Within ML-DFT-HSE06, SrCuScPoS2 (space group Cmcm, #63) is found to have a reflectance below the gap of 0.216. Within ML-r²SCAN+rVV10 shifted to the HSE06 gap, Sr2OS (space group P6_3/mmc, #194) is found to have a refractive index at 589 nm of 2.05.